Properties predicted by machine learning for materials that may not exist (not calculations)

[ML-r2SCAN with HSE06 band edges] AgCd2GaS4 in I-42m, Gd on Ga's site, in the growth that favours it most (remark: further charges may be stable): ΔH_f (E_F = E_VBM + E_g/2) = 1.1 eV
[an ML model of the study of a defect (r2SCAN, against HSE06's band edges)] Ca₃B₂N₄ in R3̄m, rhombohedral, Be dopant on a B site (remark: further charges may be stable): defect formation energy (DFE) with E_F at the center of the band gap, under defect-favoring growth conditions = 1.4 eV
[ML-r2SCAN+rVV10 with HSE06 band edges] CaSr₂P₂ in Ibam, orthorhombic, Eu dopant on a Ca site, in the growth limit that most favours this defect (remark: further charges may be stable): ΔH_f (E_F = E_VBM + E_g/2) = 0.2 eV
[ML-r2SCAN with HSE06 band edges] ZnMgSi₂P₄ in I4̄, tetragonal, Li dopant on a Mg site, in the growth limit that most favours this defect (remark: further charges may be stable): ΔH_f (E_F = E_VBM + E_g/2) = 0.5 eV
[an ML model of the study of a defect (r2SCAN, against HSE06's band edges)] Be7HgPo4Te4 in C2, interstitial H (remark: further charges may be stable): defect formation energy (DFE) with E_F at the center of the band gap, under defect-favoring growth conditions = 1.3 eV
[ML-r2SCAN with HSE06 band edges] Ge₃Te₂Se in P3̄m1, trigonal, As dopant on a Se site, in the growth limit that most favours this defect (remark: further charges may be stable): ΔH_f (E_F = E_VBM + E_g/2) = 0.0 eV
[ML-r2SCAN with HSE06 band edges] CaC₂ (calcium carbide) in I4/mmm, tetragonal, N dopant on a C site, in the growth limit that most favours this defect (remark: further charges may be stable): ΔH_f (E_F = E_VBM + E_g/2) = -0.9 eV
[ML-r2SCAN with HSE06 band edges] ZnF₂ (zinc fluoride) in P4₂/mnm, tetragonal, Al interstitial, in the growth limit that most favours this defect (remark: further charges may be stable): ΔH_f (E_F = E_VBM + E_g/2) = -0.2 eV
[ML-r2SCAN with HSE06 band edges] TiMgS₂ in P6₃/mmc, hexagonal, Ti vacancy, in the growth limit that most favours this defect (remark: further charges may be stable): ΔH_f (E_F = E_VBM + E_g/2) = 0.8 eV
[ML-r2SCAN+rVV10 with HSE06 band edges] SiTe₃PtAu in Pna2₁, orthorhombic, Ag dopant on a Si site, in the growth limit that most favours this defect (remark: further charges may be stable): ΔH_f (E_F = E_VBM + E_g/2) = 1.1 eV
[ML-r2SCAN+rVV10 with HSE06 band edges] ZnAs₂O₄ (zinc metaarsenite) in P2₁/c, monoclinic, Cl dopant on an O site, in the growth limit that most favours this defect (remark: further charges may be stable): ΔH_f (E_F = E_VBM + E_g/2) = 1.4 eV
[ML-r2SCAN with HSE06 band edges] BeHgSe₂ in I4̄2d, tetragonal, Br dopant on a Se site, in the growth limit that most favours this defect (remark: further charges may be stable): ΔH_f (E_F = E_VBM + E_g/2) = 0.4 eV
[an ML model of the study of a defect (r2SCAN+rVV10, against HSE06's band edges, with one trapped carrier's self-interaction removed)] ZnCd₂MgSe₄ in I4̄, tetragonal, Sc dopant on a Zn site (remark: further charges may be stable): defect formation energy (DFE) with E_F at the center of the band gap, under defect-favoring growth conditions = 0.3 eV
[ML-r2SCAN+rVV10 with HSE06 band edges] SrGe₇Te₈ in R3m, rhombohedral, La dopant on a Sr site, in the growth limit that most favours this defect (remark: further charges may be stable): ΔH_f (E_F = E_VBM + E_g/2) = 0.5 eV
[ML-r2SCAN with HSE06 band edges] PdMgCl₆ in R3̄, rhombohedral, Mg vacancy, in the growth limit that most favours this defect (remark: further charges may be stable): ΔH_f (E_F = E_VBM + E_g/2) = 2.5 eV
[ML-r2SCAN with HSE06 band edges] NASICON-type SrZr₄P₆O₂₄, Cl dopant on an O site, in the growth limit that most favours this defect (remark: further charges may be stable): ΔH_f (E_F = E_VBM + E_g/2) = 1.1 eV
[ML-r2SCAN with HSE06 band edges] RhCuO₂ in R3̄m, rhombohedral, O self-interstitial, in the growth limit that most favours this defect (remark: further charges may be stable): ΔH_f (E_F = E_VBM + E_g/2) = 1.2 eV
[an ML model of the study of a defect (r2SCAN+rVV10, against HSE06's band edges, with one trapped carrier's self-interaction removed)] HoTeBr in Pmmn, orthorhombic, Bi interstitial (remark: further charges may be stable): defect formation energy (DFE) with E_F at the center of the band gap, under defect-favoring growth conditions = 1.6 eV
[an ML model of the study of a defect (r2SCAN, against HSE06's band edges)] In₄GeS₄ in Pa3̄, cubic, P dopant on a Ge site (remark: further charges may be stable): defect formation energy (DFE) with E_F at the center of the band gap, under defect-favoring growth conditions = -0.2 eV
[ML-r2SCAN with HSE06 band edges] Al₂CS in P4̄m2, tetragonal, Nb dopant on a C site, in the growth limit that most favours this defect (remark: further charges may be stable): ΔH_f (E_F = E_VBM + E_g/2) = 2.6 eV
[ML-r2SCAN with HSE06 band edges] CsGaS₂O₈ in P3̄, trigonal, Si dopant on a Ga site, in the growth limit that most favours this defect (remark: further charges may be stable): ΔH_f (E_F = E_VBM + E_g/2) = 1.0 eV
[an ML model of the study of a defect (r2SCAN+rVV10, against HSE06's band edges)] Lu₂CAt₂ in P3̄m1, trigonal, B dopant on a C site (remark: further charges may be stable): defect formation energy (DFE) with E_F at the center of the band gap, under defect-favoring growth conditions = 1.3 eV
[ML-r2SCAN with HSE06 band edges] Ba6SnTa4O18 in R-3m, Sn vacancy, in the growth that favours it most (remark: further charges may be stable): ΔH_f (E_F = E_VBM + E_g/2) = 0.8 eV
[ML-r2SCAN with HSE06 band edges] Mo₄La₃O₁₆F in P1̄, triclinic, Mn dopant on a La site, in the growth limit that most favours this defect (remark: further charges may be stable): ΔH_f (E_F = E_VBM + E_g/2) = 1.7 eV
[ML-r2SCAN+rVV10 with HSE06 band edges] NaSmSe2 in R-3m, Br on Se's site, in the growth that favours it most (remark: further charges may be stable): ΔH_f (E_F = E_VBM + E_g/2) = -0.6 eV
[ML-r2SCAN with HSE06 band edges] Ca3SeS2 in P-3m1, F on S's site, in the growth that favours it most (remark: further charges may be stable): ΔH_f (E_F = E_VBM + E_g/2) = -0.3 eV
[ML-r2SCAN+rVV10 with HSE06 band edges] NpSc₂Li₃Se₆ in P2, monoclinic, Zn dopant on a Np site, in the growth limit that most favours this defect (remark: further charges may be stable): ΔH_f (E_F = E_VBM + E_g/2) = 0.9 eV
[ML-r2SCAN with HSE06 band edges] orthorhombic copper zinc silicon selenide, C interstitial, in the growth limit that most favours this defect (remark: further charges may be stable): ΔH_f (E_F = E_VBM + E_g/2) = 3.9 eV
[ML-r2SCAN+rVV10 with HSE06 band edges] Ca₅BaS₆ in C2/m, monoclinic, F dopant on a S site, in the growth limit that most favours this defect (remark: further charges may be stable): ΔH_f (E_F = E_VBM + E_g/2) = -0.4 eV
[an ML model of the study of a defect (r2SCAN, against HSE06's band edges, with one trapped carrier's self-interaction removed)] WMg₂BaN₄ in P3₁21, trigonal, Cr dopant on a W site (remark: further charges may be stable): defect formation energy (DFE) with E_F at the center of the band gap, under defect-favoring growth conditions = 1.1 eV
[ML-r2SCAN with HSE06 band edges] SbRhO₄ in I4₁/a, tetragonal, Sb self-interstitial, in the growth limit that most favours this defect (remark: further charges may be stable): ΔH_f (E_F = E_VBM + E_g/2) = 6.0 eV
[ML-r2SCAN with HSE06 band edges] CaPbF₆ (calcium hexafluoroplumbate) in Fm3̄m, cubic, K dopant on a Pb site, in the growth limit that most favours this defect (remark: further charges may be stable): ΔH_f (E_F = E_VBM + E_g/2) = 4.9 eV